Output of a DFT surrogate for materials that may not exist (not simulated directly).

We ran ML-r2SCAN+rVV10 and r2SCAN on Ga2AlAsSe3 (Cm) and found that its strongest infrared line is 328 cm-1.

We ran ML-r²SCAN on trigonal CaSb₂O₆ (P3̄1m) and found that its strongest infrared line is 507 cm-1.

When orthorhombic CsCuS₂ (Cmcm) is calculated with ML-r²SCAN, the strongest infrared line is 314 cm-1.

We ran ML-r²SCAN on elpasolite Rb₂NaHoF₆ and found that its strongest infrared line is 419 cm-1.

We ran ML-r2SCAN+U and HSE06 on Na5Al5Se8O12 (I4122) and found that its strongest infrared line is 730 cm-1.

We ran ML-r2SCAN+U and HSE06 on rhombohedral CoIn₂GeO₆ (R3) and found that its strongest infrared line is 439 cm-1.

We ran ML-PBEsol+U on triclinic Sr₁₂Mn₂AlAgO₁₈ (P1̄) and found that its strongest infrared line is 390 cm-1.

We ran ML-r2SCAN+rVV10 and r2SCAN on monoclinic CsAuCl₄ (C2/c) and found that its strongest infrared line is 362 cm-1.

When trigonal Ca₃ZnC₅O₁₄ (P321) is calculated with ML-r²SCAN, the strongest infrared line is 1457 cm-1.

When triclinic ZnCu₂F₁₂ (P1̄) is calculated with ML-r2SCAN+U+rVV10 and HSE06, the strongest infrared line is 602 cm-1.

When rhombohedral MgCdTe₂ (R3m) is calculated with ML-r2SCAN+rVV10 and r2SCAN, the strongest infrared line is 245 cm-1.

We ran ML-r²SCAN on orthorhombic Bi₄CuO₉ (I2₁2₁2₁) and found that its strongest infrared line is 330 cm-1.